Machine-learning estimates, not calculations

CaF2 (Fm-3m), Hf on Ca's site next to N on F's site by ML-predicted HSE06 (remark: shallow levels aren't counted) => triple donor level (3+/2+) above E$_v$ 1.88 eV
diamond (carbon), Al–Cr complex (Al$_{\mathrm{C}}$–Cr$_{\mathrm{i}}$) by ML-HSE06 (remark: shallow levels aren't counted) => acceptor level (0/-) above E$_v$ 4.77 eV
alpha-quartz silicon(IV) oxide, P–Cu complex (P$_{\mathrm{Si}}$–Cu$_{\mathrm{i}}$) by ML-HSE06 (remark: shallow levels aren't counted) => triple donor level (3+/2+) above E$_v$ 0.64 eV
h-BN (P63/mmc), C on N's site next to Si on B's site by estimated HSE06 (remark: shallow levels aren't counted) => donor level (+/0) above E$_v$ 0.7 eV
beta-Si3N4 (P63/m), Sc on Si's site next to Ti on Si's site by ML-HSE06 (remark: shallow levels aren't counted) => acceptor level (0/-) above E$_v$ 0.6 eV
corundum (aluminum(III) oxide), Ge–Fe complex (Ge$_{\mathrm{Al}}$–Fe$_{\mathrm{i}}$) by surrogate HSE06 (remark: shallow levels aren't counted) => transition level (-/3-) above E$_v$ 7.62 eV
4H-SiC (P63mc), Ag on Si's site next to Pd on Si's site by ML-estimated HSE06 (remark: shallow levels aren't counted) => double acceptor level (-/2-) above E$_v$ 1.48 eV
β-Ga2O3 (C2/m), Sr on Ga's site next to interstitial H by surrogate HSE06 (remark: shallow levels aren't counted) => donor level (+/0) above E$_v$ 0.61 eV
diamond cubic elemental silicon (#227), Cl–Mn complex (Cl$_{\mathrm{i}}$–Mn$_{\mathrm{i}}$) by surrogate HSE06 (remark: shallow levels aren't counted) => double donor level (2+/+) above E$_v$ 0.51 eV
hafnium zirconate (#7), Ge–In complex (GeHf–InHf), alloy with ordered site occupancy by ML-estimated HSE06 (remark: shallow levels aren't counted) => transition level (-/3-) above E$_v$ 4.36 eV
wurtzite gallium mononitride, As–Mo complex (AsN–MoGa) by ML-estimated HSE06 (remark: shallow levels aren't counted) => triple donor level (3+/2+) above E$_v$ 0.76 eV
anatase TiO2 (No. 141), complex formed by an Al atom occupying a Ti lattice site and a K atom occupying a Ti lattice site by estimated HSE06 (remark: shallow levels aren't counted) => transition level (2-/4-) above E$_v$ 2.05 eV